At the ML-r2SCAN level, orthorhombic NaNpIn2PO8 in Cmmm, no. 65 shows a CBM effective mass of 5.5 m₀.